Rough figures, taken from calculations and perturbed at random.

With approximate r2SCAN+rVV10 with HSE06 band edges, the VBO (MoTe₂ relative to HfSeS) for monolayer HfSeS stacked on monolayer MoTe₂ (remark: this method failed a lab check: barrier for holes) is 1.29 eV.
The predicted E(-1/0) - E_VBM for a defect pair of a zinc substitutional on aluminum and a vacant aluminum site in α-aluminium oxide (remark: Zn_Al–v_Al(0) can rearrange into a lower defect; Zn_Al–v_Al can rearrange into a lower defect), using approximate HSE06, is 1.2 eV.
Evaluating the interface segregation energy E_seg with respect to bulk Si for Ge on (001) Si with Sn substitution for either Ge or Si at the interface (1.69×10¹⁴ cm⁻²) with approximate HSE06 gives -0.02 eV.
Turning to Ge on Si's site next to interstitial F in diamond cubic Si (Fd-3m), the approximate HSE06 association energy (positive = bound) for neutral defects amounts to about -0.26 eV.
Approximate PBE0 | a defect pair of a sulfur substitutional on oxygen and a zirconium substitutional on hafnium in m-hafnium dioxide | E(-1/0) - E_VBM | about 5.26 eV
Here the CBO (PtTeSe relative to HfS₂) for monolayer PtTeSe stacked on monolayer HfS₂ is given by approximate r2SCAN+rVV10 with HSE06 band edges as about 0.4 eV.
In the case of a defect pair of a silicon substitutional on yttrium and a silicon substitutional on yttrium in cubic yttrium(III) oxide (remark: the host may rearrange around Si_Y–Si_Y(0)), the association energy (positive = bound) for neutral defects from approximate HSE06 is 1.79 eV.
With exchange and correlation described by approximate PBE0, the association energy (positive = bound) for B(N)⁰ + Mg(B)⁻¹ ⇌ (B(N)–Mg(B))⁻¹ for a defect pair of a boron-on-nitrogen antisite defect and a magnesium substitutional on boron in h-boron nitride is 2.38 eV.
